the NaTaO3/NaSbO3 heterojunction, coherently strained to (001)-oriented PbSnO3 was studied in an ML model of a dielectric-dependent hybrid+SOC (remark: this method failed a lab check), where its hole barrier from the first layer into the second equals 0.37 eV.
Within an ML model of a dielectric-dependent hybrid+SOC, the NaSbO3/Ba0.5Sr0.5TiO3 heterojunction, coherently strained to (001)-oriented Ba0.5Pb0.5Sn0.5Ti0.5O3 (remark: this method failed a lab check) is found to have a hole barrier from the first layer into the second of -0.79 eV.
the NaTa0.25Nb0.75O3/K0.5Ag0.5Ta0.75Sb0.25O3 heterojunction, coherently strained to (001)-oriented SrSnO3 was studied in an ML model of a dielectric-dependent hybrid+SOC (remark: this method failed a lab check), where its hole barrier from the first layer into the second equals 0.17 eV.
KTaO3/LaScO3 on Ba0.5Pb0.5TiO3(001) was studied in an ML model of a dielectric-dependent hybrid+SOC (remark: this method failed a lab check), where its hole barrier from the first layer into the second equals -0.17 eV.
Within an ML model of a dielectric-dependent hybrid+SOC, KTaO3/LaAl0.75In0.25O3 on GdScO3(001) (remark: this method failed a lab check) is found to have a hole barrier from the first layer into the second of -0.09 eV.
Within an ML model of a dielectric-dependent hybrid+SOC, the BaHf0.75Ti0.25O3/LaLu0.75Y0.25O3 heterojunction, coherently strained to (001)-oriented GdScO3 (remark: this method failed a lab check) is found to have a hole barrier from the first layer into the second of -0.71 eV.
Within an ML model of a dielectric-dependent hybrid+SOC, BiScO3/KNbO3 on SrTiO3(001) (remark: this method failed a lab check) is found to have a hole barrier from the first layer into the second of 0.90 eV.
the BaHf0.75Sn0.25O3/BaTiO3 heterojunction, coherently strained to (001)-oriented SrTiO3 was studied in an ML model of a dielectric-dependent hybrid+SOC (remark: this method failed a lab check), where its hole barrier from the first layer into the second equals -0.75 eV.
the β-Ga2O3/β-Al1.25In0.5Ga0.25O3 heterojunction, coherently strained to (001)-oriented β-Al0.5Ga1.5O3 was studied in an ML model of a dielectric-dependent hybrid+SOC (remark: this method failed a lab check), where its hole barrier from the first layer into the second equals 0.04 eV.
the K0.5Na0.5Ta0.25Nb0.75O3/K0.5Ag0.5Ta0.25Sb0.75O3 heterojunction, coherently strained to (001)-oriented SrZrO3 was studied in an ML model of a dielectric-dependent hybrid+SOC (remark: this method failed a lab check), where its hole barrier from the first layer into the second equals 0.09 eV.
the β-In1.25Ga0.75O3/β-Al0.75Ga1.25O3 heterojunction, coherently strained to (001)-oriented β-Al1.25In0.25Ga0.5O3 was studied in an ML model of a dielectric-dependent hybrid+SOC (remark: this method failed a lab check), where its hole barrier from the first layer into the second equals 0.50 eV.
Within an ML model of a dielectric-dependent hybrid+SOC, the SrTiO3/CaSnO3 heterojunction, coherently strained to (001)-oriented SrZrO3 (remark: this method failed a lab check) is found to have a hole barrier from the first layer into the second of 1.11 eV.